Predictions of a model fitted to DFT for materials that may not exist

ML-r²SCAN predicts that Y3Mg3RhPdCu in P-6 has a shear-wave speed cs of 2.09 km s⁻¹.

ML-r²SCAN predicts that LaZn5Ga7 in Imm2 has a shear-wave speed cs of 1.76 km s⁻¹.